Estimates from a network trained on simulations for real and hypothetical materials (not simulated directly):

With ML-hybrid DFT (HSE06), we obtain for RbAlH2 (space group Cmcm) an electronic dielectric constant of 4.43.
Calculations on Ba2Sr2BeO5 (space group P-3m1) with ML-DFT (r2SCAN) yield an electronic part of the relative permittivity at the r²SCAN level of 3.66.
With ML-hybrid DFT (HSE06), we obtain for Zn8GaAl15O32 (space group R-3m) an electronic dielectric constant of 3.15.
Calculations on Sr5CaIn2O5F8 (space group I4/mmm) with ML-DFT (r2SCAN) yield an electronic dielectric constant of 2.86.
With ML-DFT (r2SCAN), we obtain for double perovskite Cs2AgScBr6 an electronic part of the relative permittivity at the r²SCAN level of 3.67.
Calculations on Zn3O2S (space group Cc) with ML-PBE0 yield an electronic dielectric constant of 4.38.
With ML-DFT (r2SCAN), we obtain for SrZr2O5 (space group Pnma) an electronic part of the relative permittivity at the r²SCAN level of 3.97.
Calculations on Ba3WO6 (space group Fm-3m) with ML-DFT (r2SCAN) yield an electronic part of the relative permittivity at the r²SCAN level of 4.16.